Estimates for ideal, clean interfaces

Pnnm PtGe2(010) on P4/nmm WO3(001) by estimated r2SCAN+rVV10 (remark: this method failed a lab check: work of separation) → work of interfacial separation 0.62 J/m²
hexagonal Tm(10-10)/fcc Pt(111) interface by estimated r2SCAN+rVV10 → work of interfacial separation 5.24 J/m²
La(111)/fluorite-structured ThO2(111) interface by estimated r2SCAN+rVV10 (remark: this method failed a lab check: a work of adhesion's change between two substrates) → work of separation (WoS) 1.12 J/m²
Imm2 Cu2SnTe3(121) on P4/mmm TaRu(101) by estimated r2SCAN+rVV10 → work of interfacial separation 2.48 J/m²
tetragonal CoPt(100)/zinc-blende BeTe(111)A interface by estimated r2SCAN+rVV10 (remark: this method failed a lab check: work of separation) → work of interfacial separation 2.19 J/m²
β-W(100)/orthorhombic Pd3Te2(010) interface by estimated r2SCAN+rVV10 → work of interfacial separation 3.44 J/m²
Au(001)/orthorhombic perovskite-structured NaTaO3(120) interface by estimated r2SCAN+rVV10 (remark: this method failed a lab check: a work of adhesion's change between two substrates) → work of separation (WoS) 0.59 J/m²
Fm-3m Ca(100) on Cmc21 Bi2SiO5(100) by estimated r2SCAN+rVV10 (remark: this method failed a lab check: work of separation) → work of interfacial separation 2.97 J/m²
Pnma Sr2Sn(100) on Pna21 MgSiN2(010) by estimated r2SCAN+rVV10 → work of interfacial separation 1.11 J/m²
Pnma Pt2Ge3(100) on R-3m PtTe(0001) by estimated r2SCAN+rVV10 → work of interfacial separation 1.32 J/m²
α-Pt2Si(101)/orthorhombic YGe3(001) interface by estimated r2SCAN+rVV10 → work of interfacial separation 2.65 J/m²
Fm-3m Al(100) on P-3m1 Nd2O2Se(01-11) by estimated r2SCAN+rVV10 (remark: this method failed a lab check: work of separation) → work of interfacial separation 0.88 J/m²